Calculated results with some random noise added

{"formula": "m-ZrO2", "case": "vacant O site beside a Sr atom occupying a Zr site", "xc": "approximate HSE06", "remark": "the host may rearrange around Sr_Zr(0)", "charge-neutral pair binding energy [eV]": 7.19}
{"formula": "β-Ga2O3", "case": "complex of substitutional C on the O sublattice and Ti at a Ga site", "xc": "approximate HSE06", "binding energy (positive if they attract) (Fermi level at mid-gap) [eV]": -0.97}
{"formula": "diamond", "case": "P on C's site next to Si on C's site", "xc": "approximate HSE06", "pair binding energy (P_C(0) + Si_C(0) + e⁻ → P_C–Si_C(-1)) [eV]": -1.19}
{"formula": "bixbyite In2O3", "case": "complex of a Mg_In substitution and substitutional Zr on the In sublattice", "xc": "approximate HSE06", "binding energy for E_F pinned at mid-gap [eV]": 0.63}
{"formula": "zinc-blende InP", "case": "P at a site normally held by In with one S atom in place of a host P atom as its nearest neighbour", "xc": "approximate HSE06", "neutral complex dissociation energy [eV]": 1.34}
{"formula": "cubic BAs", "sg": "F-43m", "case": "complex of the Si_As substitutional defect and Si on the As sublattice at nearest-neighbour separation", "xc": "approximate HSE06", "neutral binding energy [eV]": 0.33}
{"formula": "polar orthorhombic HfO2", "case": "Mg on the Hf sublattice and Sr at a site normally held by Hf on neighbouring sites", "xc": "approximate HSE06", "remark": "the host may rearrange around Mg_Hf–Sr_Hf(-2)", "binding energy of the -2 complex [eV]": 1.31}
{"formula": "4H-SiC", "sg": "P63mc", "case": "complex of beryllium in place of one silicon atom and a fluorine atom at an interstitial site", "xc": "approximate HSE06", "remark": "Be_Si–F_i can rearrange into a lower defect", "neutral binding energy [eV]": 4.59}